1. Rb2LaV3Au2O13 (space group No. 63): ML-r2SCAN valence-band hole effective mass 5.0 m0
2. Mn3VBr8 (space group No. 166): ML-r²SCAN+U+rVV10 valence-band hole effective mass 6.3 m0
3. CaMnCl4 (space group No. 13): ML-r²SCAN+U+rVV10 valence-band hole effective mass 5.7 m0
4. MnAu2F8 (space group P21/c): ML-r2SCAN valence-band hole effective mass 11.2 m0
5. AcMg2LaO6 (space group No. 146): ML-r2SCAN valence-band hole effective mass 3.20 m0
6. ordered CuI0.75Cl0.25 (space group No. 35): ML-r²SCAN+rVV10 valence-band hole effective mass 0.99 m0
7. Ba7Ta14B2O45 (space group No. 12): ML-r2SCAN valence-band hole effective mass 5.5 m0
8. C18H28N2O2 (space group No. 2): ML-r²SCAN+rVV10 valence-band hole effective mass 9.4 m0
9. Mg13Cd3Zn2Ni3O21 (space group No. 8): ML-r²SCAN+U valence-band hole effective mass 2.52 m0
10. C9H12N4O (space group No. 4): ML-r²SCAN+rVV10 valence-band hole effective mass 7.7 m0
11. Cs2CuCdCl6 (space group I4/mmm): ML-r²SCAN+rVV10 valence-band hole effective mass 1.48 m0
12. K2YbMoO4(AsO4) (space group No. 73): ML-r2SCAN valence-band hole effective mass 25.4 m0
13. Ba2Cl2Te (space group No. 139): ML-r²SCAN+rVV10 valence-band hole effective mass 0.97 m0
14. K2MgPH (space group No. 11): ML-r²SCAN+rVV10 valence-band hole effective mass 2.37 m0
15. Rb2InScS4 (space group No. 10): ML-r²SCAN+rVV10 valence-band hole effective mass 0.95 m0
16. CoNi7Rh16O32 (space group Fd-3m): ML-r2SCAN valence-band hole effective mass 7.0 m0